Machine-learning estimates, not calculations

ML-HSE06 predicts that a complex of Ga on the Si sublattice and the Sn-on-Si substitution at nearest-neighbour separation in 4H-SiC (P63mc) (remark: shallow levels aren't counted) has a transition level below conduction band (0/-1) of 2.85 eV.
ML-predicted HSE06 predicts that C at an interstitial site paired with an interstitial H atom at nearest-neighbour distance in monoclinic HfO2 (P21/c) has a charge-conserving binding energy for C_i(-2) + H_i(-1) → C_i–H_i(-3) of 0.38 eV.
surrogate HSE06 predicts that Te at a site normally held by N and Zn substituting for Ga side by side in wurtzite GaN has a pair binding energy for a Fermi level at the conduction band's bottom of 0.96 eV.